Estimated by a model fitted to DFT

[ML-predicted r2SCAN+rVV10] Cs2O(0001) (R-3m) deposited on AgYTe2(101) (P-421m): work of separation (WoS) = 0.33 J m⁻²
[ML-predicted r2SCAN+rVV10] Ti2N(110) (P42/mnm) deposited on InN(0001)B (P63mc) (remark: this method failed a lab check: work of separation): work of separation (WoS) = 4.52 J m⁻²